Surrogate-model predictions

We ran surrogate HSE06 on Na migration by the vacancy mechanism in SiC (space group F-43m) (3C, on C's site, paired with a vacancy of C, charge -1) and found that its hopping barrier for long-range diffusion is 5.39 eV.
When the Cu_i-Mn_i complex in HfO2 (space group Pca21) is calculated with estimated HSE06, the stabilization energy of the pair in Cu_i(-1) + Mn_i(-3) → Cu_i–Mn_i(-4) is 0.48 eV.
When a nearest-neighbor pair of iron substituting for zirconium and a B_Zr substitution in monoclinic ZrO2 (space group P21/c) is calculated with surrogate HSE06, the binding energy (positive if they attract) (between neutral defects) is 0.64 eV.
When the first-neighbour pair formed by the Al-on-Si substitution and the Al_Si substitutional defect in β-Si3N4 is calculated with ML-HSE06, the pair binding energy (Al_Si(0) + Al_Si(0) + h⁺ → Al_Si–Al_Si(+1)) is 0.33 eV.
We ran ML-predicted HSE06 on a single N interstitial adjacent to F substituting for O in β-Ga2O3 (remark: shallow levels aren't counted) and found that its ε(+1/0) − E_V is 1.91 eV.
When Ge on Hf's site next to Ta on Si's site in hafnon, HfSiO4 is calculated with ML-estimated HSE06 (remark: shallow levels aren't counted), the transition level above valence band (-2/-3) is 6.48 eV.
We ran ML-HSE06 on the S_O-Cu_i pair in bixbyite In2O3 (remark: shallow levels aren't counted) and found that its +4/+3 transition level relative to the CBM (downward) is 1.81 eV.
When As(i)(-1) in SnO (tetragonal) is calculated with estimated r2SCAN, the energy barrier for diffusion (excluding formation) is 0.96 eV.
We ran ML-predicted HSE06 on a nearest-neighbor pair of Zn replacing a B atom and Ni substituting for B in bulk hexagonal BN (remark: shallow levels aren't counted) and found that its transition level above valence band (-1/-2) is 3.14 eV.
When an As_Ge substitution next to an extra, interstitial Cr atom in germanium is calculated with surrogate HSE06, the complex binding energy for total charge 0 is 0.26 eV.
We ran surrogate HSE06 on the nearest-neighbour pair of substitutional Nb on the Si site and Sc on the Si sublattice in sinoite (Si2N2O) and found that its binding energy of the 0 complex is 0.97 eV.
We ran ML-predicted HSE06 on a single Cu interstitial and one N atom in place of a host S atom on neighbouring sites in 2H-WS2 (space group P63/mmc) and found that its binding energy for N_S(-1) + Cu_i(+1) → N_S–Cu_i(0) is 1.25 eV.
We ran ML-predicted HSE06 on a complex of a S atom occupying a N site and Y on the Al site in w-AlN (remark: shallow levels aren't counted) and found that its transition level for +1/0 relative to the VBM is 5.04 eV.
When a complex of a Cr_i interstitial and a Mn_i interstitial in wurtzite GaN is calculated with estimated HSE06, the binding energy with pair and constituents neutral is 1.03 eV.
We ran surrogate r2SCAN on Pd atom at an interstitial site in charge state 0 in ZnTe (space group F-43m) (zinc-blende) and found that its rate-limiting migration barrier is 0.44 eV.
We ran ML-predicted HSE06 on Ge on Si's site next to interstitial Ni in zircon, ZrSiO4 (remark: shallow levels aren't counted) and found that its ε(+1/0) − E_V is 3.43 eV.
We ran ML-HSE06 on a complex of Al on the Zn site and a Mg_Zn substitution in zinc-blende ZnS and found that its binding energy when E_F lies at the valence band's top is 0.06 eV.
When Ga substituting for O paired with Y on the Si site in low quartz (SiO2) is calculated with ML-estimated HSE06, the binding energy for Ga_O(+3) + Y_Si(+1) → Ga_O–Y_Si(+4) is 4.69 eV.
We ran surrogate HSE06 on As replacing a Ga atom next to a F interstitial in zinc-blende GaAs (space group F-43m) (remark: shallow levels aren't counted) and found that its location of ε(0/-1) above the valence band edge is 0.99 eV.
We ran ML-estimated HSE06 on the In_Ge substitutional defect and Mg on the Ge sublattice on neighbouring sites in rutile GeO2 (space group P42/mnm) (remark: shallow levels aren't counted) and found that its (0/-1) level measured from the valence band maximum is 0.73 eV.
We ran ML-HSE06 on one Co atom in an interstitial position and the Be interstitial on neighbouring sites in C (space group Fd-3m) and found that its binding energy (positive if they attract) (Be_i(0) + Co_i(-1) → Be_i–Co_i(-1)) is 1.44 eV.
We ran ML-r2SCAN on Sc migration by the vacancy mechanism in TiSi2 (space group Fddd) (C54, on Ti's site, paired with a vacancy of Ti) and found that its diffusion barrier is 4.46 eV.
We ran ML-predicted HSE06 on a single Nb atom replacing Zn with the V_O defect as its nearest neighbour in wurtzite ZnO and found that its complex binding energy for total charge +3 is 0 eV.
When one Al atom in place of a host Si atom in the first coordination shell of Ga on the Si sublattice in silicon is calculated with ML-estimated HSE06 (remark: shallow levels aren't counted), the transition level below conduction band (0/-1) is 0.73 eV.
We ran ML-predicted HSE06 on the F_As-Na_i pair in B3 AlAs and found that its binding energy (Fermi level at the conduction band's bottom) is 1.54 eV.
When fluorine on the oxygen site next to substitutional molybdenum on the aluminum sublattice in rhombohedral LaAlO3 (space group R-3c) is calculated with estimated HSE06 (remark: shallow levels aren't counted), the ε(+3/+2) − E_V is 2.69 eV.
When the nearest-neighbour configuration of one Mg atom in place of a host Y atom and substitutional Hf on the Y site in bixbyite Y2O3 is calculated with ML-estimated HSE06, the energy gain upon Hf_Y(+1) + Mg_Y(-1) → Hf_Y–Mg_Y(0) is 0.38 eV.
When Re_i [-1] in SiGe, ordered as zinc blende (the real alloy is random) is calculated with ML-predicted r2SCAN, the migration energy is 1.4 eV.
We ran ML-estimated HSE06 on the Mg_Ga-V_Ga pair in zinc-blende GaSb and found that its binding energy (positive if they attract) (Mg_Ga(-1) + v_Ga(-1) → Mg_Ga–v_Ga(-2)) is 0.05 eV.
When an extra Co atom between lattice sites next to substitutional Cd on the La site in hexagonal La2O3 (space group P-3m1) is calculated with surrogate HSE06 (remark: shallow levels aren't counted), the -3/-4 level below the conduction band minimum is 0.11 eV.
When substitutional N on the F sublattice next to the Ca vacancy in fluorite CaF2 is calculated with ML-HSE06 (remark: shallow levels aren't counted), the depth of the -1/-2 level below the CBM is 4.87 eV.
When F substituting for O next to an extra, interstitial C atom in bromellite (BeO) is calculated with ML-HSE06 (remark: shallow levels aren't counted), the -1/-3 thermodynamic level (from VBM) is 8.82 eV.